pyrochlore indium digermanate, (110) face by ML-DFT (r2SCAN) => ionisation energy 6.5 eV
Cd9 Cu3 Ge4 O40 P8 in No. 4, (10-1) face by ML-r²SCAN+rVV10 => ionisation energy 6.7 eV
Ba3 Ni1 O6 Pt1 in No. 167, (11-20) face by ML-DFT (r2SCAN) => ionisation energy 2.5 eV
ordered Mg0.4Zn0.6O in No. 71, (110) face by ML-DFT (r2SCAN) => ionisation energy 5.0 eV
Ca1 Ir2 O11 Ti4 in No. 227, (100) face by ML-DFT (r2SCAN) => ionisation energy 4.3 eV
F7 Na1 Pb1 Ti1 in No. 11, (001) face by ML-r²SCAN+rVV10 => ionisation energy 8.1 eV
Ge2 Mg6 Si1 in No. 71, (110) face by ML-DFT (r2SCAN) => ionisation energy 3.3 eV
ordered Ti0.75Hf0.25O2 in No. 221, (111) face by ML-DFT (r2SCAN) => ionisation energy 7.3 eV
Ca2SnSe4 in Pnma, (100) surface by ML-DFT (r2SCAN) => ionisation energy 6.0 eV
Al1 Au1 Ge1 Te4 in No. 82, (100) face by ML-DFT (r2SCAN) => ionisation energy 5.1 eV
Co2 Ge1 O7 Sb2 in No. 155, (0001) face by ML-DFT (r2SCAN) => ionisation energy 4.9 eV
Cs2 Ga6 Ge3 Te14 in No. 164, (0001) face by ML-r²SCAN+rVV10 => ionisation energy 4.2 eV
stannic selenide (SnSe2) in No. 122, (110) face by ML-DFT (r2SCAN) => ionisation energy 6.0 eV
Cs1 Se3 Te1 in No. 14, (111) face by ML-r²SCAN+rVV10 => ionisation energy 4.4 eV
C18H38N4O8 in No. 2, (010) face by ML-r²SCAN+rVV10 => ionisation energy 5.5 eV
Ba2 Br3 H1 in No. 11, (11-2) face by ML-r²SCAN+rVV10 => ionisation energy 5.9 eV
Cu1 P1 Se2 in No. 14, (100) face by ML-r²SCAN+rVV10 => ionisation energy 5.0 eV
Bi8 Ca1 Cd1 S14 in No. 144, (10-10) face by ML-r²SCAN+rVV10 => ionisation energy 5.6 eV
Br5 N3 S2 Zn10 in No. 15, (100) face by ML-DFT (r2SCAN) => ionisation energy 5.7 eV
Cl7 In1 Mg8 O16 in No. 11, (201) face by ML-DFT (r2SCAN) => ionisation energy 6.3 eV
O7 Os1 Tl2 Y1 in No. 65, (151) face by ML-DFT (r2SCAN) => ionisation energy 5.7 eV
Cd5Se4S in Immm, (105) surface by ML-DFT (r2SCAN) => ionisation energy 5.5 eV
InAsS3 in P21/c, (100) surface by ML-DFT (r2SCAN) => ionisation energy 6.2 eV
Al1 Ca3 N3 in No. 176, (30-31) face by ML-DFT (r2SCAN) => ionisation energy 3.2 eV